These notes report only estimates from a machine-learned model of what the named methods would give, not calculations or measurements. Some random noise has been added.

The complex binding energy for neutral defects (isolated defects minus complex) for the Mg–Sb complex (MgSi–SbGe) in zinc-blende Si0.5Ge0.5 (F-43m, #216, an ordered alloy), according to estimated HSE06, is 1.7 eV.
Estimated r2SCAN predicts the energy of segregation (dopant at the optimal interface site minus dopant in the semiconductor) for substitutional Te on the Si site at the junction of TiGe₂ and SiGe(001) (remark: an idealized interface) to be -1.4 eV.
Estimated r2SCAN puts the interfacial segregation energy (energy at the preferred interface site, taking the semiconductor interior as zero) for the Sb-on-Si substitution sitting between the Sc₅Si₃ film and the Si(111) surface (remark: an idealized interface) at -1.4 eV.
Based on estimated HSE06, the association energy (neutral pair from neutral constituents, energy cost of separating the pair) for nitrogen in an interstitial position paired with silver in an interstitial position (N_i–Ag_i) in α-germanium is estimated at 1.4 eV.
For a pair made of substitutional silver and substitutional carbon in diamond cubic Si (Fd$\bar{3}$m, no. 227), estimated HSE06 gives the binding energy (positive if they attract) (between neutral defects) as 0.48 eV.
The association energy (neutral pair from neutral constituents, energy cost of separating the pair) that estimated HSE06 assigns to Ba(Sn)–Sc(i) in tetragonal SnO is about 0.79 eV.
For a complex of Mn on the La site and the O self-interstitial in A-La₂O₃, the pairing energy (neutral pair from neutral constituents, positive = bound) expected from estimated HSE06 is 1.8 eV.
The short answer is that the estimated HSE06 binding energy for neutral defects (energy released on pairing) for S on O's site next to interstitial Al in cubic Y2O3 (Ia-3) is about -0.48 eV.
Next is Ag on Sc's site next to Ru on Sc's site in cubic Sc2O3 (Ia-3), where estimated HSE06 puts the binding energy (positive if they attract) (between neutral defects) at about 0.7 eV.
The predicted binding energy (positive if they attract) (between neutral defects) for a H atom occupying a N lattice site neighboring an As atom occupying a N lattice site in c-boron nitride, using estimated HSE06, is 1.3 eV.
Next is a film of Sn(100) on Mo₂B(101) with N at 10.8 atoms per nm² at the interface (remark: not checked against measurements), where estimated r2SCAN puts the relaxed adhesion energy (work per area to split the interface, minimized over which surface keeps the impurity) at about 0.73 J m⁻².
The estimated r2SCAN+rVV10 number for the work of adhesion (energy per area to part the interface into relaxed surfaces, leaving the impurity where the energy is lower) of the Au(111)/La₂O₃(0001) interface with 9.6 atoms/nm² of H (remark: this method failed a lab check: a work of adhesion's change between two substrates) is about 0.7 J m⁻².
